Surrogate-model predictions for real and hypothetical materials (not calculations).

## InCo13Ca6 in #140
ML-r2SCAN meta-GGA results
elastic anisotropy (universal index): 0.63

## MnNb2Al3SiSn in #123
ML-r2SCAN meta-GGA results
elastic anisotropy (universal index): 0.29

## Ir2SrO5 in #12
ML-r2SCAN meta-GGA results
elastic anisotropy (universal index): 2.06

## BaInPd in P4/nmm
ML-r2SCAN meta-GGA results
elastic anisotropy (universal index): 1.53

## Al5IrTa in #123
ML-r2SCAN meta-GGA results
elastic anisotropy (universal index): 0.234

## AlSnSc4C2 in #187
ML-r2SCAN meta-GGA results
elastic anisotropy (universal index): 0.063

## Pt2Au3La in #12
ML-r2SCAN meta-GGA results
elastic anisotropy (universal index): 0.81

## Sn4Ag2Ba3 in #12
ML-r2SCAN meta-GGA results
elastic anisotropy (universal index): 0.38

## Pd2WRh in P42/mmc
ML-r2SCAN meta-GGA results
elastic anisotropy (universal index): 0.55

## FeTbB4 in #55
ML-r2SCAN meta-GGA results
elastic anisotropy (universal index): 0.166

## ZrIr7 in Fm-3m
ML-r2SCAN meta-GGA results
elastic anisotropy (universal index): 0.29

## WY2BaTe6 in #164
ML-r2SCAN meta-GGA results
elastic anisotropy (universal index): 1.45

## Ba2Au3Si in Pmm2
ML-r2SCAN meta-GGA results
elastic anisotropy (universal index): 0.39

## ThAsTe2 in #63
ML-r²SCAN+rVV10 results
elastic anisotropy (universal index): 1.44

## BaY3Ga6Si3Pt13 in #156
ML-r2SCAN meta-GGA results
elastic anisotropy (universal index): 0.210

## C8H8Cl2CdN2S2 in P-1
ML-r²SCAN+rVV10 results
elastic anisotropy (universal index): 3.5

## Sn3BTe2 in #139
ML-r²SCAN+rVV10 results
elastic anisotropy (universal index): 2.37

## IrInBr6 in #2
ML-r²SCAN+rVV10 results
elastic anisotropy (universal index): 2.66

## GaIr2VY in #119
ML-r2SCAN meta-GGA results
elastic anisotropy (universal index): 1.35

## AgPd8Ni2 in #12
ML-r2SCAN meta-GGA results
elastic anisotropy (universal index): 1.13

## GaNi2Mg in #225
ML-r2SCAN meta-GGA results
elastic anisotropy (universal index): 9.3

## Al8Sn4Co3 in #217
ML-r2SCAN meta-GGA results
elastic anisotropy (universal index): 0.200

## CuPd2S6 in C2/m
ML-r²SCAN+rVV10 results
elastic anisotropy (universal index): 5.3

## La2MnAu4Ge3 in P-1
ML-r2SCAN meta-GGA results
elastic anisotropy (universal index): 0.69